Values estimated by a neural network for known or invented materials.

[ML-r2SCAN, quasi-harmonic to first order] NCuBe2B12 in Pc: r2SCAN-calculated average linear thermal expansivity at room temperature = 5 ppm/°C